Machine-learning estimates for known or invented materials.

formula  symmetry  method  result
Mg$_3$Cu$_3$Ni$_2$Ge  P$\bar{4}$m2, No. 115  ML-DFT-r2SCAN  Poisson ratio 0.334
Sc$_5$Ni$_2$Te  I4/mcm, No. 140  ML-DFT-r2SCAN  permittivity at 633 nm (ε2) 14.2
Mn$_3$Ni$_{12}$Si  P4/mmm, No. 123  ML-DFT-r2SCAN  cohesive energy with spin-orbit coupling 4.57 eV/atom
In$_2$Ge$_2$Se$_5$  I4mm, No. 107  ML-r2SCAN + spin-orbit coupling  conduction spin splitting coefficient α 0.1219 eV Å
Au$_2$SiSr  R$\bar{3}$m, No. 166  ML-DFT-r2SCAN  plasmonic quality −ε1/ε2 at 633 nm 0.42
ZnMnFeCo  F-43m  ML-DFT-r2SCAN  magnetisation 1.616 T
KPaO2Se  P4mm  ML-r2SCAN + spin-orbit coupling  conduction spin splitting 4.9 meV
K$_4$CdIn$_2$B$_2$Se$_9$  I$\bar{4}$, No. 82  ML-DFT-r2SCAN  total infrared intensity 3741 km/mol
Pd$_4$Sn$_2$Ge  Pmma, No. 51  ML-DFT-r2SCAN  cohesive energy 4.31 eV/atom
MgFe$_2$As$_2$  P2/c, No. 13  ML-DFT-r2SCAN  interband ε2 (0.75 eV) 18.2
Na2NbSbO6  R-3  ML-DFT-r2SCAN  isochoric specific heat at 298 K 0.550 J/(g K)
NiSb$_2$O$_6$  Pbcn, No. 60  ML-DFT-r2SCAN  vibrational free energy (298 K) 53 meV/atom